Estimated by a model fitted to DFT

We ran surrogate r²SCAN+rVV10 on the BeAl$_{2}$O$_{4}$ (100) (olivine type)/Be (0001) interface (remark: this method failed a lab check: a work of adhesion's change between two substrates) and found that its interfacial work of separation is 1.76 J/m².
When Fm-3m Pt(111) on R-3m KYS2(0001) is calculated with surrogate r²SCAN+rVV10 (remark: this method failed a lab check: work of separation), the interfacial work of separation is 0.45 J/m².
When Si (110) [Fd$\bar{3}$m]/TlF (100) [Pbcm] is calculated with surrogate r²SCAN+rVV10, the interfacial work of separation is 0.37 J/m².
We ran surrogate r²SCAN+rVV10 on ScGe (001) [Cmcm]/MnIr (101) [P4/mmm] and found that its interfacial work of separation is 3.05 J/m².